Estimated by a model fitted to DFT

[surrogate r2SCAN+rVV10] orthorhombic vanadium monoboride (111) deposited on hexagonal boron nitride (0001) (remark: this method failed a lab check: work of separation): work of separation (WoS) = 0.34 J/m²
[surrogate r2SCAN+rVV10] cubic V3Sb(100) deposited on tetragonal niobium arsenide (103): work of separation (WoS) = 2.94 J/m²